hexagonal SnMoO4(TeO3) (P6_3/mmc, hexagonal), (11-24) surface by ML-r2SCAN -> surface energy per unit area 0.5 J/m²
orthorhombic Sn2WS4 (I222, orthorhombic) by ML-r²SCANh -> formation energy from the elements -0.5 eV per atom
AgGaGeSiAsP3 (P1) by an ML model of an optimally tuned hybrid with spin-orbit coupling -> estimated band gap Eg 1.4 eV
hexagonal La3AgCS7 (P6_3, hexagonal), at T = 300 K by ML-r2SCAN -> lattice thermal conductivity without isotope scattering 1.4 W/m-K
rhombohedral YMgAsO (R-3m, rhombohedral) by ML-r2SCAN (remark: without LO-TO splitting) -> highest Γ-point phonon frequency 471 cm-1
a-Se-Ge (26 at.% Ge, balance Se) by an ML model of a learned potential -> ρ 3.9 g/cc
Al0.4375In0.5625As/Cd0.9375Mg0.0625S0.3125Se0.6875 heterostructure, (001) orientation, at the in-plane lattice constant of Zn0.375Cd0.625Se by ML-HSE06+SOC (remark: this method failed a lab check) -> conduction band discontinuity ΔEc (positive if higher in the second layer) -0.4 eV
orthorhombic Na2USiO6 (Fddd, orthorhombic) by ML-HSE06 -> estimated band gap Eg 4.2 eV
BaSnAs2 (C2/c), (10-1) surface by ML-r2SCAN -> IP 4.0 eV
monoclinic LaAlSe2 (Pm, monoclinic), neutral aluminum vacancy (VAl), Al-rich by ML-r2SCAN -> defect formation energy 0.6 eV
tetragonal AuSr3 (I4/mmm, tetragonal), (301) surface by ML-BEEF-vdW, on RPBE's structures -> energy of adsorption Ead of sulfur at the BEEF-vdW level -3.0 eV
MgRh/SiGe(110) stack by ML-r²SCAN with HSE06 band edges (remark: this method failed a lab check) -> Schottky barrier to the conduction band 0.7 eV
monoclinic TiWO5 (P2_1, monoclinic), at T = 300 K by ML-r²SCAN+rVV10 -> lattice thermal conductivity without isotope scattering 5 W/m-K
monoclinic ordered Sn0.5Ge0.5Se0.5S0.5 (P2_1/m, monoclinic), fluorine-on-selenium substitution (FSe), in the growth regime where the defect forms most readily by ML-r²SCAN+rVV10 with HSE06 band edges (remark: further charges may be stable) -> formation energy with the Fermi level at midgap 1.1 eV
Gd2SCl (P63/mmc) by ML-r²SCAN, quasi-harmonic to first order -> mean linear thermal expansion coefficient at 300 K from r2SCAN 15 ppm/°C
monoclinic CsRh4Ge3 (Cm, monoclinic) by ML-r2SCAN -> formation energy from the elements -0.4 eV per atom
amorphous hafnium aluminum zirconium oxide (Al/(Hf+Al+Zr) = 0.29, Zr/(Hf+Al+Zr) = 0.27) by ML-r²SCAN+rVV10 (remark: a learned potential made the glass) -> Young's modulus (Y) 148 GPa
BeGeSbP (Cc) by ML-HSE06 -> clamped-ion dielectric permittivity ε(∞) 12
film of amorphous Nb0.8Er0.2O2.3 on GaN by ML-r²SCAN with hybrid band edges (remark: a learned potential made the glass; this method failed a lab check; 4f levels left out) -> electron injection barrier 0.9 eV
rhombohedral Sc3AlBr4O8 (R-3m, rhombohedral), temperature: 300 by ML-r2SCAN -> directionally averaged lattice thermal conductivity κl at 300 K for a monoisotopic composition (Peierls–Boltzmann equation, r2SCAN) 6 W/m-K
monoclinic Ra4YTa2BiO12 (Pc, monoclinic) by ML-r2SCAN -> mh* 1.4 m0
MoSe2 monolayer/VN(100) by ML-r²SCAN+rVV10 with HSE06 band edges (remark: this method failed a lab check) -> Schottky barrier to the conduction band 0.3 eV
trigonal LiInMo3O8 (P3m1, trigonal), nitrogen-on-oxygen substitution (NO) by ML-DD-RSH-CAM (remark: further charges may be stable) -> acceptor ionization energy (0/−1) 1.3 eV
tetragonal LaY2AlMo4N12 (I-4, tetragonal) by ML-r²SCAN, quasi-harmonic to first order -> mean linear thermal expansion coefficient at 300 K from r2SCAN 6 ppm/°C
a-SiO2/a-HfO2 interface with Sm–Pr oxide interlayer (cation ratio 50:50) by ML-r2SCAN (remark: a learned potential made the glass; this method failed a lab check; the HfO2 is largely crystalline) -> threshold voltage shift ΔVth -0.56 V
Sb(0001) on Ti2N(101) (anti-rutile structure) by ML-r²SCAN+rVV10 (remark: this method failed a lab check) -> work of separation 1.9 J/m²
orthorhombic Na2Hg3S4 (Pbca, orthorhombic) by ML-r2SCAN -> mh* 2.0 m0
AgAl2Cr3S8 (R3m), (01-15) surface by ML-r2SCAN -> surface energy per unit area 0.8 J/m²
hexagonal La3AgSiS7 (P6_3, hexagonal), arsenic-on-sulfur substitution (AsS), in the growth regime where the defect forms most readily by ML-r²SCAN with HSE06 band edges (remark: further charges may be stable) -> formation energy with the Fermi level at midgap 1.0 eV
orthorhombic CuSe2(101) grown on cubic BaSnO3(110), lattice match 4 by ML-r²SCAN+rVV10 (remark: this method failed a lab check) -> work of separation 0.7 J/m²
tetragonal Ti5In7S9 (I4/mcm, tetragonal) by ML-r²SCAN+rVV10, quasi-harmonic to first order -> mean linear thermal expansion coefficient at 300 K from r2SCAN 19 ppm/°C
Pt3Sn(111) on Sc2O3(110) (bixbyite structure) by ML-r²SCAN+rVV10 with HSE06 band edges -> Schottky barrier to the conduction band 2.9 eV